Output of a DFT surrogate for known or invented materials (not first-principles results):

Formula  Space group  System  Theory  Remark  Result
AgBaGeLiS4  I-4  point defect Mn_Li  ML-DFT-HSE06  further charges may be stable  (1+/0) donor level above the valence band 2.1 eV
non-crystalline ZrAgSeS (atomic ratio Zr:Ag:Se:S = 40:28:25:7)  -  -  ML-r2SCAN+rVV10  a learned potential made the glass  Young's modulus E 69 GPa
K6O(AsO4)Cl  F222  -  ML-DFT-r2SCAN  -  predicted band-gap energy 2.7 eV
V7Cr5CuGeMo3  P4/nmm  -  ML-DFT-r2SCAN  -  elastic shear modulus 79 GPa
1L α-In2Se3 (tetrahedral indium down) supported on cadmium(0001)  -  -  ML-r2SCAN+rVV10 with HSE06 band edges  this method failed a lab check  electron Schottky barrier 0.1 eV
CsHSi2O5  Pnma  (111) surface  ML-DFT-r2SCAN  -  VBM depth below vacuum 5.3 eV
1L palladium disulfide supported on titanium(0001)  -  -  ML-r2SCAN+rVV10 with HSE06 band edges  this method failed a lab check  electron Schottky barrier 1.4 eV
Si0.75Ge0.25/aluminum phosphide heterojunction, strained to Si (001)  -  -  ML-HSE06+SOC  this method failed a lab check  CBM of the second layer relative to the first layer -0.1 eV
Sr2MgMoO6  Fm-3m  (111) surface, from the bulk band edges  ML-DFT-HSE06  -  VBM depth below vacuum 4.9 eV
In0.625Al0.375P/Al0.5Ga0.5As0.625Sb0.375 heterojunction, strained to GaAs (001)  -  -  ML-HSE06+SOC  this method failed a lab check  CBM of the second layer relative to the first layer 0.0 eV
In0.5625Al0.4375As0.4375P0.5625/Al0.5Ga0.5As heterojunction, strained to GaAs (001)  -  -  ML-HSE06+SOC  this method failed a lab check  CBM of the second layer relative to the first layer 0.1 eV
Y2CoSe4  Fd-3m  -  ML-r2SCAN+rVV10  -  E_form -1.6 eV per atom